Rough figures, taken from calculations and perturbed at random

[approximate HSE06] monoclinic HfO2, La on the Hf sublattice in the first coordination shell of the Sr-on-Hf substitution (remark: the host may rearrange around La_Hf–Sr_Hf(-1)): thermodynamic charge transition level (-1/-3) from the valence band = 1.52 eV
[approximate HSE06] zircon, ZrSiO4, complex of F at an O site and F on the O site (remark: the host may rearrange around F_O–F_O(-1); the host may rearrange around F_O(-1)): pair binding energy at total charge -1 = 0.75 eV